ML-r2SCAN meta-GGA predicts that La2Zn3Ga4Cu15Ni4 [R3m] has a mean interband ε2 from 800 to 2500 nm of 54.8.
ML-r2SCAN meta-GGA gives Ba2YMg9 [R-3m] a mean interband ε2 from 800 to 2500 nm of 41.6.
ML-r2SCAN meta-GGA gives Al5Ga5Pt4Sc8 [P-3m1, #164] a mean interband ε2 from 800 to 2500 nm of 34.0.
ML-r2SCAN meta-GGA gives FeTaN [P4/nmm] a mean interband ε2 from 800 to 2500 nm of 20.1.